Estimates, from a fitted model

For each compound: ML-estimated refractive index; ML-estimated incompressibility [GPa]; ML-estimated thermal conductivity κ [W/(m K)]; ML-estimated volume per atom [Å³ per atom]; ML-estimated heat of formation [eV/atom]
KSTiN: 2.55, 61, 3.79, 19.08, -1.44
Li$_{7}$DyMg$_{3}$C$_{6}$O$_{20}$: 1.63, 76, 2.53, 9.89, -2.31
Al$_{3}$O$_{12}$PRb$_{2}$Ti$_{2}$: 1.79, 94, 1.90, 13.32, -3.08
K$_{0.9}$Na$_{0.1}$F: 1.36, 32.7, 3.28, 18.56, -2.95
Na$_{3}$DyV$_{2}$O$_{8}$: 1.80, 64, 2.60, 14.01, -2.69
CdPt0.95Ir0.05F6 (R-3): 1.64, 26.8, 2.16, 13.74, -1.84
CaNi(CO3)2 (R-3c): 1.74, 102, 4.92, 10.37, -1.99
K$_{2}$Mg$_{2}$Se$_{3}$O$_{12}$: 1.60, 41.6, 2.04, 14.30, -1.66
K2CeCl6: 1.70, 14.9, 1.22, 29.8, -2.28
K$_{3}$Zn$_{2}$SbO$_{6}$: 1.78, 79, 1.89, 14.20, -1.85
TlNiCl$_{3}$: 1.97, 26.8, 0.83, 23.6, -1.08
SrSm$_{2}$CoO$_{5}$: 2.09, 131, 1.89, 13.74, -3.06
K$_{2}$As$_{5}$: 2.84, 13.7, 1.21, 31.3, -0.33
SrH$_{2}$Br$_{2}$O$_{7}$: 1.68, 32.4, 1.08, 13.74, -0.84
Al$_{0.8}$Fe$_{0.2}$Cl$_{3}$: 1.65, 11.9, 1.48, 26.8, -1.67
Ag2NiH4: 2.37, 68, 25.6, 9.08, 0.14